Surrogate-model predictions (not calculations).

Q: What does ML-HSE06 + SOC give for Al0.875Ga0.125As0.0625Sb0.9375/GaP on InP(110) (remark: this method failed a lab check)?
A: The conduction-band edge of GaP above that of Al0.875Ga0.125As0.0625Sb0.9375 is -0.42 eV.

Q: What does an ML model of a dielectric-dependent hybrid + SOC give for AgTaO3/AgSbO3 on LaScO3(001) (remark: this method failed a lab check)?
A: The conduction-band edge of AgSbO3 above that of AgTaO3 is -2.04 eV.

Task: estimate the ML-r²SCAN result for hafnium zirconium germanide (Hf2ZrGe6) (No. 191).
Answer: shear modulus 67 GPa

Task: estimate the ML-r²SCAN with HSE06 band edges result for NbS on Ge(001) (remark: this method failed a lab check).
Answer: electron Schottky barrier 0.51 eV

Task: estimate the ML-r²SCAN result for SiCu on amorphous Al2O3 (remark: a learned potential made the glass).
Answer: work of adhesion W_ad for rigid separation 1.24 J m⁻²

Task: estimate the ML-r²SCAN result for AgBe2AlTe4 (I-4) (remark: without LO-TO splitting).
Answer: highest optical phonon frequency at Γ 455 cm-1

Q: What does ML-r²SCAN give for the (1 0 1) surface plane of niobium cobalt germanide (Nb3CoGe2) (No. 62)?
A: The vacuum work function is 4.17 eV.

Q: What does ML-r²SCAN+rVV10 give for silver(111)/YB-ended yttrium diboride (11−21) (remark: this method failed a lab check)?
A: The ideal work of separation (W_sep) is 2.14 J m⁻².

Q: What does ML-r²SCAN give for CaAg deposited on indium arsenide (001)?
A: The interfacial energy is -1.23 J m⁻².

Task: estimate the ML-r²SCAN with HSE06's shift result for amorphous Al90Hf10 oxide (remark: a learned potential made the glass; this method failed a lab check).
Answer: predicted E_Tauc 5.92 eV

Task: estimate the ML-r²SCAN+rVV10 result for Ca4P2S (No. 227) (for T = 300 K).
Answer: lattice thermal conductivity κ_l in the absence of isotopic disorder 6.1 W/m·K

Q: What does ML-HSE06 give for S on the Cd site in magnesium cadmium sulfide (Mg2CdS3) (No. 9) (remark: further charges may be stable)?
A: The (+/0) charge transition level above the VBM is 1.03 eV.

Q: What does ML-r²SCAN+U give for the (0 1 0) surface plane of C6H5BrN2O (No. 14) (from the bulk band edges)?
A: The ionization potential is 5.83 eV.

Task: estimate the ML-HSE06 result for In4Te3S (P63mc).
Answer: predicted bandgap energy 0.88 eV

Task: estimate the ML-r²SCAN result for Y2PdPt4Ga3 intermetallic (No. 115).
Answer: plasma energy 3.80 eV

Q: What does ML-r²SCAN give for cadmium zinc chromium nitride (CdZn2CrN4) (No. 82)?
A: The predicted bandgap energy is 0.98 eV.